Machine-learning estimates, not calculations

crystal, symmetry, case, method, result
ZnTe, F-43m, "Mo migration by the vacancy mechanism, zinc-blende, on Zn's site, paired with a vacancy of Zn, charge -3", estimated HSE06, migration energy 1.55 eV
bixbyite Sc2O3, -, Na substituting Sc and migrating via a Sc vacancy in the -5 charge state, surrogate r2SCAN, long-range migration barrier 2.32 eV
SnO2, P42/mnm, "C migration by the vacancy mechanism, rutile, on O's site, paired with a vacancy of O, charge -2", surrogate r2SCAN, energy barrier for diffusion (excluding formation) 3.05 eV
wurtzite ZnO, -, mobile interstitial C [0], ML-HSE06, activation energy for migration 1.72 eV
zinc-blende GaAs, -, Pd interstitial [0], ML-predicted HSE06, kinetic barrier to long-range diffusion 0.32 eV
ZrO2, -, "W on interstitial sites in the +3 charge state, monoclinic", ML-predicted r2SCAN, migration energy 2.6 eV
SiC, P63mc, "Cd_Si with a neighbouring V_Si [-3], 4H", ML-predicted r2SCAN, long-range migration barrier 3.29 eV
CoSi2, -, "Pt on the Si site paired with a Si vacancy, fluorite-type", ML-predicted r2SCAN, long-range migration barrier 2.03 eV